Machine-learning estimates, not calculations

Calculations on tetragonal MoO₂(100) on tetragonal TiAl(101) with surrogate r²SCAN+rVV10 yield a work of separation per unit area of 3.46 J m-2.

With surrogate r²SCAN+rVV10, we obtain for cubic Au(100) on tetragonal VNi₃(001) a work of separation per unit area of 3.7 J m-2.

With surrogate r²SCAN+rVV10, we obtain for Fm-3m Cu(100) on Pm-3m NbRh3(110) a work of separation per unit area of 3.52 J m-2.

With surrogate r²SCAN+rVV10, we obtain for rhombohedral ZnPtF₆(01-12) on orthorhombic CaTiO₃(100) a work of separation per unit area of 1.21 J m-2.

With surrogate r²SCAN+rVV10, we obtain for cubic ThN(111) on cubic YbIn(111) a work of separation per unit area of 2.01 J m-2.

Calculations on hexagonal LaZn₅(0001) on cubic TiIr₃(111) with surrogate r²SCAN+rVV10 yield a work of separation per unit area of 4.14 J m-2.

With surrogate r²SCAN+rVV10, we obtain for trigonal ZrTe₂(0001) on hexagonal LiPd(10-10) a work of separation per unit area of 1.41 J m-2.

Calculations on tetragonal W₅Si₃(110) on cubic Mg₂Sn(111) with surrogate r²SCAN+rVV10 (remark: this method failed a lab check: work of separation) yield a work of separation per unit area of 1.82 J m-2.

Calculations on cubic NiAl(110) on cubic La(110) with surrogate r²SCAN+rVV10 yield a work of separation per unit area of 2.29 J m-2.

Calculations on Cmcm ScGe(001) on I41md NbAs(101) with surrogate r²SCAN+rVV10 yield a work of separation per unit area of 2.31 J m-2.

Calculations on cubic V₃Sb(100) on tetragonal TaP(001) with surrogate r²SCAN+rVV10 yield a work of separation per unit area of 5.38 J m-2.

Calculations on cubic LaRh₂(100) on hexagonal Nb₄AlC₃(0001) with surrogate r²SCAN+rVV10 yield a work of separation per unit area of 3.9 J m-2.

Calculations on cubic Cs(110) on hexagonal Ni₃N(10-11) with surrogate r²SCAN+rVV10 yield a work of separation per unit area of 1.25 J m-2.

Calculations on cubic MgPd(100) on tetragonal BaHBr(001) with surrogate r²SCAN+rVV10 (remark: this method failed a lab check: work of separation) yield a work of separation per unit area of 0.72 J m-2.

With surrogate r²SCAN+rVV10, we obtain for I4/mmm Y2BiO2(001) on R-3m KPrS2(10-14) (remark: this method failed a lab check: work of separation) a work of separation per unit area of 0.9 J m-2.

With surrogate r²SCAN+rVV10, we obtain for Pm-3n Mo3Ga(110) on Fd-3m Fe3O4(110) a work of separation per unit area of 3.38 J m-2.